{"compound": "AgMg2InTe4", "space_group": "I-42m", "system": "Ni on Mg's site", "method": "ML-DD-RSH-CAM", "remark": "further charges may be stable", "(0/-1) CTL above the VBM [eV]": 1.87}
{"compound": "Zn3Zr2Y", "space_group": "P4/mmm, No. 123", "system": "V(Zn)[0] center, Zn-rich", "method": "ML-DFT-r2SCAN", "E_f [eV]": 1.68}
{"compound": "HfSi(001) contact on RbHoO2(10-14)", "method": "ML-r²SCAN+rVV10 with HSE06 band edges", "remark": "this method failed a lab check; 4f levels left out", "Schottky barrier height for electrons [eV]": 1.17}
{"compound": "Si4Ag4SbAs3P4", "space_group": "C2/c", "method": "ML-DFT-PBEsol", "bulk modulus B0 [GPa]": 72}
{"compound": "Cs3InO3", "space_group": "P21/m", "method": "ML-r²SCAN+rVV10", "average electron effective mass [m0]": 0.42}
{"compound": "WBaO4", "space_group": "I41/amd, No. 141", "method": "ML-DFT-HSE06", "high-frequency relative permittivity": 2.77}
{"compound": "MoNiCa2O6", "space_group": "Cmc21, No. 36", "method": "ML-r²SCAN+U and HSE06", "high-frequency relative permittivity": 4.19}
{"compound": "Pm3Sc4InSi3TeO21", "space_group": "P3m1", "method": "ML-DFT-r2SCAN", "high-frequency relative permittivity": 3.79}
{"compound": "CrSi on Si(001), with segregated Ti", "method": "ML-r²SCAN with HSE06 band edges", "remark": "this method failed a lab check", "Schottky barrier height for electrons [eV]": 0.52}
{"compound": "CaSn3 on Si(001), with segregated Sn", "method": "ML-DFT-r2SCAN", "interface energy per unit area [J/m²]": 0.52}
{"compound": "PtTe/ML HfS2 junction", "method": "ML-r²SCAN+rVV10 with HSE06 band edges", "remark": "this method failed a lab check", "Schottky barrier height for electrons [eV]": 0.28}
{"compound": "Al2O3–largely disordered Ti3Ca interface, interfacial oxygen 4.5 nm⁻²", "method": "ML-DFT-r2SCAN", "remark": "a learned potential made the glass", "ideal work of separation with unrelaxed surfaces [J/m²]": 3.25}